A fitted model's guesses for real and hypothetical materials (not first-principles results):

Hf5Si3/β-Ga2O3(001); ML-r2SCAN with HSE06 band edges (remark: this method failed a lab check); electron barrier -0.06 eV
ScAs/6H-SiC(000-1); ML-r2SCAN with HSE06 band edges (remark: this method failed a lab check); electron barrier 1.97 eV
YCo2/GaN(0001); ML-r2SCAN with HSE06 band edges (remark: this method failed a lab check); electron barrier 0.77 eV
Co2Si on diamond(001); ML-r2SCAN with HSE06 band edges (remark: this method failed a lab check); electron barrier 4.42 eV
TaB2 on Si(110); ML-r2SCAN with HSE06 band edges (remark: this method failed a lab check); electron barrier 0.45 eV
HfNi2Ga on Si(111), with segregated Ga; ML-r2SCAN with HSE06 band edges (remark: this method failed a lab check); electron barrier 0.48 eV
Ti3AlC2 on AlN(000-1); ML-r2SCAN with HSE06 band edges (remark: this method failed a lab check); electron barrier 0.48 eV
ZrGa/AlN(000-1); ML-r2SCAN with HSE06 band edges (remark: this method failed a lab check); electron barrier 2.73 eV